Machine-learning estimates, not calculations

surrogate r²SCAN+rVV10 run on HfSi(110) [Pnma]/ScNbO4(110) [P2/c] (remark: this method failed a lab check: work of separation) finished: work of separation = 1.55 J/m²
surrogate r²SCAN+rVV10 run on Co2MnSi(111) [Fm-3m]/Cu3Al(100) [Pmmn] finished: work of separation = 3.38 J/m²
surrogate r²SCAN+rVV10 run on Mo(111) [Im-3m]/Ir2Si(100) [Pnma] finished: work of separation = 5.76 J/m²
surrogate r²SCAN+rVV10 run on AgGaSe2(101) [I-42d]/CuInSe2(101) [I-42d] finished: work of separation = 0.71 J/m²
surrogate r²SCAN+rVV10 run on YAg(111) [Pm-3m]/CdZnTe2(001) [P-4m2] [zincblende (100)] (remark: this method failed a lab check: work of separation) finished: work of separation = 1.91 J/m²
surrogate r²SCAN+rVV10 run on Fm-3m Th(110) on Pm-3m SrMg(100) finished: work of separation = 1.57 J/m²
surrogate r²SCAN+rVV10 run on Fm-3m Rh2P(110) on P21/m HfSe3(001) (remark: this method failed a lab check: work of separation) finished: work of separation = 1.54 J/m²
surrogate r²SCAN+rVV10 run on Pm-3m Sc3InN(111) on P63/mmc Hf2S(0001) finished: work of separation = 3.67 J/m²
surrogate r²SCAN+rVV10 run on Ti5Si3(10-11) [P6_3/mcm]/Sb2Te3(0001) [R-3m] (remark: this method failed a lab check: work of separation) finished: work of separation = 2.16 J/m²
surrogate r²SCAN+rVV10 run on AgLaOS(001) [P4/nmm]/FeP2(101) [Pnnm] finished: work of separation = 1.6 J/m²
surrogate r²SCAN+rVV10 run on Sb(0001)/ZnO(11−20) (wurtzite type) (remark: this method failed a lab check: a work of adhesion's change between two substrates) finished: work of separation = 0.55 J/m²
surrogate r²SCAN+rVV10 run on Ti3Ge(110) [I-4]/W2C(111) [Pbcn] finished: work of separation = 4.25 J/m²
surrogate r²SCAN+rVV10 run on Fm-3m NiSi2(110) on I4/mmm In(001) finished: work of separation = 1.24 J/m²
surrogate r²SCAN+rVV10 run on TbMg(100) [Pm-3m]/Si3Ge(210) [P-4m2] [diamond structure (310)] (remark: this method failed a lab check: work of separation) finished: work of separation = 3.06 J/m²
surrogate r²SCAN+rVV10 run on P42/mnm CoGa3(001) on Fm-3m NaBr(100) (remark: this method failed a lab check: work of separation) finished: work of separation = 0.39 J/m²
surrogate r²SCAN+rVV10 run on Pbcn Mo2C(010) on Pnnm RuSb2(010) (remark: this method failed a lab check: work of separation) finished: work of separation = 2.63 J/m²